Estimated by a model fitted to DFT

- cubic ScPt₃ (100)/cubic Ir₃Ge₇ (100) junction: ML-r2SCAN+rVV10 work of separation 3.34 J/m²
- γ-Ni (111)/anti-ThCr2Si2-type Gd₂BiO₂ (103) junction: ML-r2SCAN+rVV10 work of separation 2.07 J/m²
- Fm-3m Al(111) on P2/c MgWO4(010): ML-r2SCAN+rVV10 (remark: this method failed a lab check: work of separation) work of separation 0.62 J/m²
- monoclinic Ba₂ZnO₃ (001)/hexagonal GaN (101̄0) junction: ML-r2SCAN+rVV10 work of separation 1.78 J/m²
- tetragonal MoO₂ (100)/trigonal ZrTe₂ (0001) junction: ML-r2SCAN+rVV10 work of separation 0.24 J/m²
- MgCu2-type YNi₂ (111)/cubic SrMg (111) junction: ML-r2SCAN+rVV10 work of separation 2.32 J/m²
- cubic ZrRu (111)/cubic Ti₂C (111) junction: ML-r2SCAN+rVV10 work of separation 4.62 J/m²
- α-V₃S (110)/cubic SnTe (100) junction: ML-r2SCAN+rVV10 (remark: this method failed a lab check: work of separation) work of separation 1.66 J/m²
- orthorhombic BaPd (010)/body-centered cubic V (110) junction: ML-r2SCAN+rVV10 work of separation 1.98 J/m²
- Fm-3m Pd(110) on P21/m ZrTe3(10-1): ML-r2SCAN+rVV10 work of separation 2.54 J/m²
- cubic Laves phase YRh₂ (111)/hexagonal Mg (0001) junction: ML-r2SCAN+rVV10 work of separation 2.35 J/m²
- cubic CoSi (110)/cubic NaBr (100) junction: ML-r2SCAN+rVV10 (remark: this method failed a lab check: work of separation) work of separation 0.36 J/m²